Surrogate-model predictions

{"compound": "m-HfO2", "system": "Mg_Hf-Ni_Hf pair", "method": "ML-HSE06", "remark": "shallow levels aren't counted", "depth of the -2/-3 level below the CBM [eV]": 3.59}